Surrogate-model predictions

With ML-r2SCAN+rVV10, we obtain for a film of tetragonal CuAu (001) on pyrite-type PdAs₂ (110) a work of separation of 2.5 J m-2.
Calculations on Im-3m Cr(110) on Fm-3m Ag(100) with ML-r2SCAN+rVV10 yield a work of separation of 2.9 J m-2.
Calculations on P63/mmc Lu(10-11) on Pmc21 AlInN2(010) [wurtzite (10-10)] with ML-r2SCAN+rVV10 (remark: this method failed a lab check: work of separation) yield a work of separation of 3.2 J m-2.
Calculations on a film of tetragonal TiSb₂ (110) on trigonal SiO₂ (101̄0) with ML-r2SCAN+rVV10 (remark: this method failed a lab check: work of separation) yield a work of separation of 2.2 J m-2.
Calculations on a film of cubic CoSi₂ (110) on B1 NaI (110) with ML-r2SCAN+rVV10 (remark: this method failed a lab check: work of separation) yield a work of separation of 0.6 J m-2.
With ML-r2SCAN+rVV10, we obtain for Fm-3m TbAs(100) on P63/mmc Zr3Al3C5(0001) a work of separation of 1.6 J m-2.
Calculations on Al₃Sc (111) on a NiSi₂ (110) substrate with ML-r2SCAN+rVV10 (remark: this method has passed no lab check, and failed one on pairs that react) yield a work of separation of 2.4 J m-2.
With ML-r2SCAN+rVV10, we obtain for a film of tetragonal TaO₂ (100) on fcc Pd (110) a work of separation of 2.2 J m-2.